Properties predicted by machine learning (not first-principles results)

With ML-r²SCAN, we obtain for trigonal HfTa4WCo6 [P3, No. 143] a cohesive energy Ec of 6.47 eV atom⁻¹.